Approximate values from a learned model (not simulated directly).

When UZn₇Ni₄SnPt in P3m1, trigonal is calculated with ML-r²SCAN, the single-crystal elastic constant C33 is 201 GPa.

When Si₄Sn₅As₆S₂₅ in Cmmm, orthorhombic is calculated with ML-r2SCAN+rVV10, the E_coh per atom is 3.72 eV/atom.

We ran ML-r2SCAN+rVV10 on C₁₂H₈N₄CaO₂ in P2₁/c, monoclinic and found that its E_coh per atom is 5.42 eV/atom.

We ran ML-r²SCAN on Ti₆FeNi₂Sb₂As₃ in C2/m, monoclinic and found that its electronic DOS g(EF) is 0.510 per eV per atom.

We ran ML-r²SCAN on Cs₂U₂W₂O₁₃ in P1̄, triclinic and found that its electron effective mass along c is 13.4 mₑ.

When Ba₃Y₂PRhO₁₀ in P6₃mc, hexagonal is calculated with ML-HSE, the predicted minimum direct band gap is 3.39 eV.

We ran ML-HSE on Ca3Cu12CoSn16O48 in Cm and found that its largest site-resolved magnetic moment is 2.66 μ_B.

We ran ML-r²SCAN on Sc₄Sn₆As₄P₃Rh in I4̄m2, tetragonal and found that its lowest bare plasma energy over all polarisations is 1.35 eV.

When a neutral Zn vacancy in CaZn4O9 in P4/n (Zn-rich) is calculated with ML-r2SCAN+U, the net magnetic moment change Δμ is 1.30 μ_B.

We ran ML-r²SCAN on the (100) surface plane of AcN (actinium mononitride) in Fm3̄m, cubic (from the bulk band edges) and found that its electron affinity (EA) is 2.24 eV.

We ran ML-r²SCAN on SrCdOSe in Cmcm, orthorhombic and found that its hole DOS mass mdh is 1.22 mₑ.

When Tl2BaSnTe4 in P-421c is calculated with ML-r2SCAN+rVV10, the V/N is 36.7 Å^3/atom.

We ran ML-r²SCAN on Ni₃IrAg₄ in P1, triclinic and found that its magnetic polarization J is 0.177 T.

We ran ML-r2SCAN with HSE06 band edges on Pb on Bi's site in CaBi2O4 in C2/m (in the growth that favours it most) (remark: further charges may be stable) and found that its formation energy at the VBM for charge state +1 is 0.26 eV.

When PbLa₄Ti₄O₁₅ in P3̄c1, trigonal is calculated with ML-r²SCAN, the ZPVE is 58.3 meV atom⁻¹.

We ran ML-r²SCAN on Cu2Ge3S3 in P-1 and found that its specific heat at constant volume at 298 K is 0.423 J g⁻¹ K⁻¹.